# Properties predicted by machine learning for known or invented materials (not calculations)

| Crystal | Symmetry | Theory | Phonon-limited resistivity at 300 K [μΩ cm] |
|---|---|---|---|
| Ca1 Ho1 | Fm-3m | ML-DFT-r2SCAN | 57 |